Estimated by a model fitted to DFT

ML-estimated r2SCAN+rVV10 gives Sr(001) on SrO(110) (rock salt structure) (remark: this method failed a lab check: a work of adhesion's change between two substrates) a separation work of 1.13 J m⁻².
ML-estimated r2SCAN+rVV10 predicts that a cubic Mo3Si(100)/orthorhombic MoGe2(101) junction has an ideal work of separation (W_sep) of 3.88 J m⁻².
ML-estimated r2SCAN+rVV10 predicts that the ZrO2(110) (polar orthorhombic hafnia type)–Ni(001) interface (remark: this method failed a lab check: a work of adhesion's change between two substrates) has a separation work of 2.09 J m⁻².
ML-estimated r2SCAN+rVV10 gives a tetragonal Zr2Si(001)/trigonal Ho2O2Se(0001) junction (remark: this method failed a lab check: work of separation) an ideal work of separation (W_sep) of 2.22 J m⁻².
ML-estimated r2SCAN+rVV10 gives a cubic ScAl3(100)/cubic Ir(111) junction an ideal work of separation (W_sep) of 5.1 J m⁻².
ML-estimated r2SCAN+rVV10 predicts that Pm-3m NbRh3(110) on F-43m ZnS(110) (remark: this method failed a lab check: work of separation) has an ideal work of separation (W_sep) of 2.61 J m⁻².
ML-estimated r2SCAN+rVV10 predicts that the thortveitite-structured Y2Si2O7(111)–Zr(0001) interface (remark: this method failed a lab check: a work of adhesion's change between two substrates) has a separation work of 1.7 J m⁻².
ML-estimated r2SCAN+rVV10 gives a P-AuBr(001)/orthorhombic Sc2S3(001) junction an ideal work of separation (W_sep) of 0.28 J m⁻².
ML-estimated r2SCAN+rVV10 predicts that R-3m Bi(0001) on Pbca ZnSb(010) (remark: this method failed a lab check: work of separation) has an ideal work of separation (W_sep) of 0.41 J m⁻².
ML-estimated r2SCAN+rVV10 predicts that an orthorhombic ZrPtGe(100)/tetragonal Zr2Ni(101) junction has an ideal work of separation (W_sep) of 3.43 J m⁻².
ML-estimated r2SCAN+rVV10 gives a hexagonal perovskite Ba5Nb4O15(0001)/orthorhombic ScAlN2(100) [wurtzite (11-20)] junction an ideal work of separation (W_sep) of 1.08 J m⁻².
ML-estimated r2SCAN+rVV10 predicts that Fm-3m LaH2(111) on C2/m NbAs2(20-1) has an ideal work of separation (W_sep) of 2.24 J m⁻².
ML-estimated r2SCAN+rVV10 gives a marcasite-type NiSb2(010)/cubic GaN(110) junction (remark: this method failed a lab check: work of separation) an ideal work of separation (W_sep) of 0.89 J m⁻².
ML-estimated r2SCAN+rVV10 predicts that Im-3m Nb(110) on Cmcm TaB(111) has an ideal work of separation (W_sep) of 4.81 J m⁻².
ML-estimated r2SCAN+rVV10 predicts that Sb(0001) on Nb2C(01−12) (anti-CdI2 structure) (remark: this method has passed no lab check, and failed one on pairs that react) has a separation work of 2.16 J m⁻².
ML-estimated r2SCAN+rVV10 predicts that a tetragonal FePd(001)/tetragonal Pd4S(100) junction has an ideal work of separation (W_sep) of 4.5 J m⁻².
ML-estimated r2SCAN+rVV10 predicts that the HfO2(111) (baddeleyite type)–Pt(001) interface (remark: this method failed a lab check: a work of adhesion's change between two substrates) has a separation work of 1.3 J m⁻².
ML-estimated r2SCAN+rVV10 gives a Co2Si-type Ni2Ge(100)/eulytine-type Bi4Ge3O12(100) junction (remark: this method failed a lab check: work of separation) an ideal work of separation (W_sep) of 1.14 J m⁻².
ML-estimated r2SCAN+rVV10 gives a cubic NbC(100)/marcasite-type NiSb2(010) junction an ideal work of separation (W_sep) of 1 J m⁻².
ML-estimated r2SCAN+rVV10 predicts that a trigonal PtSe2(0001)/antifluorite Ir2P(111) junction has an ideal work of separation (W_sep) of 1.85 J m⁻².
ML-estimated r2SCAN+rVV10 gives I4/m Nb5Te4(110) on R-3m PdCoO2(0001) an ideal work of separation (W_sep) of 2.86 J m⁻².
ML-estimated r2SCAN+rVV10 predicts that Li(110) on LaOBr(001) (matlockite structure) (remark: this method failed a lab check: a work of adhesion's change between two substrates) has a separation work of 0.44 J m⁻².
ML-estimated r2SCAN+rVV10 gives an orthorhombic PdSi(011)/cubic SrO(100) junction (remark: this method failed a lab check: work of separation) an ideal work of separation (W_sep) of 1.49 J m⁻².
ML-estimated r2SCAN+rVV10 predicts that a monoclinic Ti8Se3(001)/face-centered cubic Al(110) junction has an ideal work of separation (W_sep) of 2.42 J m⁻².
ML-estimated r2SCAN+rVV10 predicts that a cubic TaC(100)/orthorhombic Ba2ZnSb2(010) junction (remark: this method failed a lab check: work of separation) has an ideal work of separation (W_sep) of 0.88 J m⁻².
ML-estimated r2SCAN+rVV10 gives a B2 NdCd(100)/orthorhombic Na2PtO2(011) junction (remark: this method failed a lab check: work of separation) an ideal work of separation (W_sep) of 1.2 J m⁻².
ML-estimated r2SCAN+rVV10 gives Fm-3m SrF2(111) on I41/amd YVO4(100) an ideal work of separation (W_sep) of 0.88 J m⁻².
ML-estimated r2SCAN+rVV10 gives a hexagonal ZnS(10-10) [4H polytype]/orthorhombic K2Se3(110) junction an ideal work of separation (W_sep) of 0.42 J m⁻².
ML-estimated r2SCAN+rVV10 predicts that F-43m NiMnSb(100) on R3m GeTe(11-20) (remark: this method failed a lab check: work of separation) has an ideal work of separation (W_sep) of 1.86 J m⁻².
ML-estimated r2SCAN+rVV10 gives an orthorhombic perovskite BaPbO3(001)/wurtzite-derived Zn2PN3(100) junction an ideal work of separation (W_sep) of 1.22 J m⁻².
ML-estimated r2SCAN+rVV10 predicts that a γ-Ni(110)/orthorhombic Si2N2O(110) junction (remark: this method failed a lab check: work of separation) has an ideal work of separation (W_sep) of 2.16 J m⁻².
ML-estimated r2SCAN+rVV10 predicts that a tetragonal FeNi(001)/cubic LaMg2(100) junction has an ideal work of separation (W_sep) of 2.6 J m⁻².